{"compound": "LaMg3Bi3", "space_group": "R-3, rhombohedral", "system": "tin substituting for bismuth (Sn_Bi)", "method": "ML-r²SCAN+rVV10 with HSE06 band edges", "remark": "further charges may be stable", "ε(0/-) − Ev [eV]": 0.02}
{"compound": "YGa3N4", "space_group": "Cm, monoclinic", "system": "yttrium-site vacancy (V_Y)", "method": "ML-r²SCAN with HSE06 band edges", "remark": "further charges may be stable", "ε(0/-) − Ev [eV]": 1.92}
{"compound": "ScSiTe3", "space_group": "P-31m, trigonal", "system": "nitrogen substituting for tellurium (N_Te)", "method": "ML-HSE06", "remark": "further charges may be stable", "ε(0/-) − Ev [eV]": 0.04}
{"compound": "Sr3AlSb3", "space_group": "Cmce, orthorhombic", "system": "magnesium substituting for aluminum (Mg_Al)", "method": "ML-HSE06", "remark": "further charges may be stable", "ε(0/-) − Ev [eV]": 0.02}
{"compound": "rubidium dysprosium double sulfate", "space_group": "Pnna, orthorhombic", "system": "niobium substituting for dysprosium (Nb_Dy)", "method": "ML-HSE06", "remark": "further charges may be stable; 4f levels left out", "ε(0/-) − Ev [eV]": 5.74}
{"compound": "GaSnTaO6", "space_group": "P-1, triclinic", "system": "gallium-site vacancy (V_Ga)", "method": "ML-r²SCAN with HSE06 band edges", "remark": "further charges may be stable", "ε(0/-) − Ev [eV]": 1.42}
{"compound": "ordered K0.25Na0.75TcO4", "space_group": "C2/m, monoclinic", "system": "molybdenum substituting for technetium (Mo_Tc)", "method": "ML-r²SCAN with HSE06 band edges", "remark": "further charges may be stable", "ε(0/-) − Ev [eV]": 2.26}
{"compound": "AgScP2Te6", "space_group": "P-31c", "system": "O on Te's site", "method": "ML-HSE06", "remark": "further charges may be stable", "ε(0/-) − Ev [eV]": 1.14}
{"compound": "tin tetrafluoride", "space_group": "I4/mmm, tetragonal", "system": "magnesium substituting for tin (Mg_Sn)", "method": "ML-HSE06", "remark": "further charges may be stable", "ε(0/-) − Ev [eV]": 1.84}
{"compound": "Ba2Y(GeO3)2F3", "space_group": "Pbcn", "system": "F vacancy", "method": "ML-HSE06", "remark": "further charges may be stable", "ε(0/-) − Ev [eV]": 5.39}
{"compound": "Sr4Ta2O9", "space_group": "P63/m, hexagonal", "system": "tungsten substituting for tantalum (W_Ta)", "method": "ML-r²SCAN with HSE06 band edges", "remark": "further charges may be stable", "ε(0/-) − Ev [eV]": 4.73}
{"compound": "alpha-cuprous aluminum chloride", "system": "sulfur substituting for chlorine (S_Cl)", "method": "ML-HSE06", "remark": "further charges may be stable", "ε(0/-) − Ev [eV]": 1.96}
{"compound": "K2GeF6", "space_group": "P-3m1, #164", "system": "substitutional Tb impurity at the Ge site", "method": "ML-r²SCAN with HSE06 band edges", "remark": "further charges may be stable; 4f levels left out", "ε(0/-) − Ev [eV]": 3.34}
{"compound": "Sr2InGa2CuS7", "space_group": "P-1, triclinic", "system": "sulfur on the gallium site (S_Ga)", "method": "ML-r²SCAN+rVV10 with HSE06 band edges", "remark": "further charges may be stable", "ε(0/-) − Ev [eV]": 0.95}
{"compound": "Na2Cu6Sn4Ge7P14", "space_group": "I-43m, cubic", "system": "phosphorus-site vacancy (V_P)", "method": "ML-r²SCAN with HSE06 band edges", "remark": "further charges may be stable", "ε(0/-) − Ev [eV]": 0.30}
{"compound": "Ca3Ge4", "space_group": "P63/m, hexagonal", "system": "indium substituting for germanium (In_Ge)", "method": "ML-HSE06", "remark": "further charges may be stable", "ε(0/-) − Ev [eV]": 0.39}